Source of all values: a machine-learned model estimating the named method's output, not calculations or measurements. Some random noise has been added.

Applied to a pair made of interstitial molybdenum and interstitial manganese in 2H-tungsten diselenide, ML-predicted DFT-HSE06 gives the pair binding energy (energy cost of separating the pair) for neutral defects as 2.04 eV.
[ML-predicted DFT-HSE06] The binding energy (positive if they attract) (between neutral defects) for vanadium at an interstitial site adjacent to a Zr substitutional on Ga in beta-Ga2O3 (C2/m) is -0.47 eV.
This section concerns a defect pair of interstitial Sc and Se on the O site in magnesium oxide (MgO), whose binding energy (neutral defects, positive if bound) in ML-predicted DFT-HSE06 is 1.1 eV.
The ML-predicted DFT-HSE06 prediction for the binding energy (positive if they attract) (between neutral defects) of a Ni interstitial neighboring substitutional Hf on the Al site in aluminium nitride (AlN) is 0.32 eV.
With ML-predicted DFT-HSE06, the complex binding energy for neutral pair from neutral constituents (positive means attraction) for a pair made of Zr in an interstitial position and Ti in an interstitial position in diamond (C) is 5.50 eV.
The ML-predicted DFT-HSE06 binding energy (energy cost of separating the pair) for neutral defects for Ga on Al's site next to interstitial Nb in zinc-blende AlAs (F-43m) is 0.45 eV.
